Estimated by a model fitted to DFT

Crystal; Symmetry; Case; Method; Remark; Result
rutile SnO2; -; F in place of one O atom paired with Te at an O site; surrogate HSE06; shallow levels aren't counted; ε(+7/+5) − E_V 0.23 eV
2H-WSe2; P63/mmc; nearest-neighbor pair of Te in place of one Se atom and Mo at a W site; ML-predicted HSE06; -; binding energy of the complex formed via Mo_W(0) + Te_Se(0) → Mo_W–Te_Se(0) -0.1 eV